Estimated by a model fitted to DFT

ML-estimated HSE06 predicts that the Fe_Si-V_Si pair in quartz (SiO2) (P3221) (remark: shallow levels aren't counted) has a transition level above valence band (-3/-4) of 6.18 eV.